orthorhombic IrPd5 (Cmmm), interchange of one Ir atom and one Pd atom, charge: 0 by ML-r²SCAN → energy to exchange two nearby atoms 0.03 eV
hexagonal Mg4Se3S (P63/mmc), interchange of one S atom and one Se atom, charge: 0 by ML-r2SCAN+rVV10 → energy to exchange two nearby atoms -0.02 eV